Machine-learning estimates, not calculations

| compound | method | remark | work of separation [J/m²] |
|---|---|---|---|
| Pm-3m BaSnO3(110) on R-3m B6P(01-12) | surrogate r2SCAN+rVV10 | - | 2.9 |
| Fd-3m HfMo2(111) on Pm-3m TmTl(110) | surrogate r2SCAN+rVV10 | - | 3.3 |
| R-3m cadmium chloride (0001) grown on R-3m RbTmO₂(0001) | surrogate r2SCAN+rVV10 | - | 0.2 |
| P6₃/mmc zirconium(10-11) grown on F-43m YNiSb(110) | surrogate r2SCAN+rVV10 | this method failed a lab check: work of separation | 2.7 |
| lithium(110)/wurtzite-structured gallium nitride (11−20) | surrogate r2SCAN+rVV10 | this method failed its lab check | 1.8 |
| P6₃/mmc ruthenium(0001) grown on Cmcm indium phosphate (001) | surrogate r2SCAN+rVV10 | this method failed a lab check: work of separation | 1.7 |
| Fm-3m aluminum(100) grown on Pnma lead chloride (001) | surrogate r2SCAN+rVV10 | this method failed a lab check: work of separation | 0.4 |
| Im-3m niobium(110) grown on Pnma neodymium(III) sulfide (101) | surrogate r2SCAN+rVV10 | this method failed a lab check: work of separation | 1.8 |
| P4/nmm SrTiN2(001) on I-42m Cu2WS4(001) | surrogate r2SCAN+rVV10 | - | 0.7 |
| Sc(0001) on PbF2(111) (fluorite structure) | surrogate r2SCAN+rVV10 | this method failed a lab check: a work of adhesion's change between two substrates | 3.2 |
| Fm-3m hafnium carbide (100) grown on P4/mmm TaRu(110) | surrogate r2SCAN+rVV10 | - | 3.9 |
| Cmcm chromium monoboride (021) grown on Pm-3m praseodymium hexaboride (111) | surrogate r2SCAN+rVV10 | - | 4 |
| C2/m TaSb2(10-1) on Im-3m Li(110) | surrogate r2SCAN+rVV10 | - | 1.8 |
| P6/mmm tantalum diboride (10-11) grown on P4₂/nmc zirconia(100) | surrogate r2SCAN+rVV10 | this method failed a lab check: work of separation | 1.6 |
| Pmmn TaNi₃(010) grown on P4/mmm NbIr(110) | surrogate r2SCAN+rVV10 | - | 5.1 |
| Fd-3m magnesium scandium sulfide (110) grown on Fd-3m lanthanum zirconate (110) | surrogate r2SCAN+rVV10 | - | 0.9 |
| CuPd(110) on N-ended Ta2N(11−21) (ε-Fe2N structure) | surrogate r2SCAN+rVV10 | this method has passed no lab check, and failed one on pairs that react | 2.6 |
| Fm-3m gold(111) grown on Fd-3m Pd₁₃Te₃(111) | surrogate r2SCAN+rVV10 | - | 2.6 |
| C2 Ni₅Ge₃(110) grown on C2/m Sr₂Ru₃O₁₀(100) | surrogate r2SCAN+rVV10 | - | 2 |
| Ag(111) on KTaO3(110) (cubic perovskite structure) | surrogate r2SCAN+rVV10 | this method failed a lab check: a work of adhesion's change between two substrates | 0.6 |
| yttrium(0001)/C-terminated antiperovskite-structured Ti₃AlC(111) | surrogate r2SCAN+rVV10 | this method has passed no lab check, and failed one on pairs that react | 3.4 |
| P6₃/mmc zinc(10-10) grown on I4₁/amd titanium dioxide (101) | surrogate r2SCAN+rVV10 | this method failed a lab check: work of separation | 0.5 |
| Fm-3m zirconium nitride (100) grown on P-3m1 samarium oxysulfide (0001) | surrogate r2SCAN+rVV10 | this method failed a lab check: work of separation | 1.9 |
| Cmc2₁ barium zinc fluoride (010) grown on Fm-3m lithium iodide (110) | surrogate r2SCAN+rVV10 | - | 0.6 |
| Cmc21 Ag2GeS3(110) on C2/m HgCdO2(100) | surrogate r2SCAN+rVV10 | - | 0.8 |
| Pa-3 zinc diselenide (100) grown on Fm-3m lead telluride (100) | surrogate r2SCAN+rVV10 | - | 0.6 |
| Pm-3m FeNi₃(100) grown on P6₂22 niobium disilicide (10-11) | surrogate r2SCAN+rVV10 | - | 4.9 |
| P6₃/mmc magnesium(0001) grown on Pnma chrome carbide (101) | surrogate r2SCAN+rVV10 | - | 2.7 |
| Fm-3m Co₂MnSi(110) grown on P6₃/mmc Zr₃Al₃C₅(0001) | surrogate r2SCAN+rVV10 | - | 3.1 |
| Pnna bismuth tantalate (010) grown on P6₃/mmc lithium niobite (0001) | surrogate r2SCAN+rVV10 | - | 1.4 |
| Pn-3m SiC2N4(110) on F-43m BeTe(110) | surrogate r2SCAN+rVV10 | - | 0.5 |
| CuZn(110)/rock salt-structured sodium chloride (110) | surrogate r2SCAN+rVV10 | this method failed a lab check: a work of adhesion's change between two substrates | 0.4 |